Rough figures, taken from calculations and perturbed at random

Task: estimate the approximate HSE06 result for the 1NN complex of substitutional Sn on the Ga site with the N_O substitutional defect in beta-Ga2O3 (space group C2/m).
Answer: binding energy in the neutral charge state 2.15 eV